Properties predicted by machine learning for possibly hypothetical materials.

When ordered HfTe<sub>0.5</sub>Se<sub>0.5</sub> (P-6m2) is calculated with ML-r2SCAN meta-GGA, the ω<sub>p</sub> is 1.36 eV.
We ran ML-r2SCAN meta-GGA on F<sub>9</sub>NaO<sub>3</sub>Rb<sub>4</sub>SnW (Pm) and found that its modulus of rigidity is 15.9 GPa.
When the interface of La<sub>0.5</sub>Bi<sub>0.5</sub>LuO<sub>3</sub> with SrZr<sub>0.25</sub>Sn<sub>0.75</sub>O<sub>3</sub>, (001) orientation, at the in-plane lattice constant of KTaO<sub>3</sub> is calculated with an ML model of a dielectric-dependent hybrid + spin-orbit coupling (remark: this method failed a lab check), the valence band offset of La<sub>0.5</sub>Bi<sub>0.5</sub>LuO<sub>3</sub> with respect to SrZr<sub>0.25</sub>Sn<sub>0.75</sub>O<sub>3</sub> is 1.78 eV.
We ran ML-RPBE on BeNi<sub>2</sub>Y<sub>2</sub>(013) (Immm) and found that its E<sub>ad</sub> of H using RPBE is -0.67 eV.
We ran ML-r2SCAN+rVV10 with HSE06 band edges on O on the Sb site (OSb) in ordered Sb<sub>2</sub>Se<sub>0.75</sub>S<sub>2.25</sub> (P-1) (at the defect's most favorable μ limit) (remark: further charges may be stable) and found that its energy of defect formation with the Fermi level at the gap centre is 1.33 eV.
We ran ML-r2SCAN meta-GGA on O<sub>5</sub>Rb<sub>2</sub>Zr<sub>2</sub> (Pmma) (absolute temperature 300 K) and found that its κ<sub>L</sub> (isotopically pure) is 2.61 W/m-K.
When an a-CaMgO<sub>2</sub>/ML WSe<sub>2</sub> stack is calculated with ML-r2SCAN with hybrid band edges (remark: a learned potential made the glass; this method failed a lab check), the conduction band offset of CaMgO<sub>2</sub> with respect to WSe<sub>2</sub> is 2.55 eV.
When a neutral Se vacancy in LiInGeSe4 (I-4) (Se-rich) is calculated with ML-r2SCAN meta-GGA, the ΔE<sub>f</sub> is 1.92 eV.